ML estimates for known or invented materials (not calculations).

formula  space group  method  optical reflectivity R at 650 nm [%]
Ta$_{4}$W$_{3}$Rh  No. 47  ML-r²SCAN  63.8
Co$_{2}$TiRu$_{5}$B$_{2}$  No. 127  ML-r²SCAN  59.4
Ti$_{3}$Ni$_{12}$Sb  No. 229  ML-r2SCAN+rVV10  65.3
Sc$_{4}$Zn$_{3}$Ga$_{16}$  No. 123  ML-r²SCAN  70.3
Sc$_{6}$Ge$_{5}$  No. 72  ML-r²SCAN  49.8
Mn$_{40}$Ag$_{7}$Te$_{8}$S$_{7}$  No. 38  ML-r²SCAN  48.7
La$_{6}$Al$_{5}$Cu$_{4}$Pt  No. 140  ML-r²SCAN  59.1
CuAgInSn$_{2}$  No. 119  ML-r²SCAN  77.5
TiMn$_{6}$BeB$_{3}$  No. 107  ML-r²SCAN  56.4
SrTbHf2Ge2  P2/m  ML-r²SCAN  44.0
Ba$_{3}$Mg$_{3}$Cu$_{2}$Ag  No. 189  ML-r²SCAN  63.5
Hf3Nb4Ge4  Immm  ML-r²SCAN  53.1